Surrogate-model predictions

{"compound": "cubic gallium phosphide", "system": "O interstitial defect next to Si substituting for Ga", "method": "ML-predicted HSE06 hybrid DFT", "binding energy (positive if they attract) (between neutral defects) [eV]": 0.32}
{"compound": "wurtzite gallium nitride", "system": "Co interstitial defect next to Fe substituting for Ga", "method": "ML-HSE06 hybrid DFT", "binding energy (positive if they attract) (Fermi level at the conduction band's bottom) [eV]": 1.07}